Estimated by a model fitted to DFT

film of Cd(0001) on V3Sn(100); surrogate r2SCAN+rVV10; work of separation per unit area: 2.08 J m-2
CoAl(110) on Ni2Si(210) (Co2Si structure); surrogate r2SCAN+rVV10 (remark: this method has passed no lab check, and failed one on pairs that react); interface separation energy: 3.87 J m-2
film of TmAu(111) on TiSi2(001) [Fddd]; surrogate r2SCAN+rVV10; work of separation per unit area: 2.75 J m-2
film of DyH2(110) on NaI(110); surrogate r2SCAN+rVV10 (remark: this method failed a lab check: work of separation); work of separation per unit area: 0.45 J m-2
film of Th(100) on LiZn(100); surrogate r2SCAN+rVV10; work of separation per unit area: 1.81 J m-2
film of MgCu2(110) on Os(0001); surrogate r2SCAN+rVV10; work of separation per unit area: 3.91 J m-2
film of TbMg(110) on NbRuSb(110); surrogate r2SCAN+rVV10 (remark: this method failed a lab check: work of separation); work of separation per unit area: 2.64 J m-2
film of NaYS2(10-14) on SrHCl(001); surrogate r2SCAN+rVV10; work of separation per unit area: 0.76 J m-2
film of YRh2(110) on Bi4Se3(0001); surrogate r2SCAN+rVV10; work of separation per unit area: 1.99 J m-2
Ba(110)/δ-MoN-type MoN(0001); surrogate r2SCAN+rVV10 (remark: this method has passed no lab check, and failed one on pairs that react); interface separation energy: 2.67 J m-2
film of Ba2ZnN2(001) on AgIn5Se8(001); surrogate r2SCAN+rVV10; work of separation per unit area: 0.89 J m-2
film of TiGe2(111) on MoP2(021); surrogate r2SCAN+rVV10; work of separation per unit area: 2.2 J m-2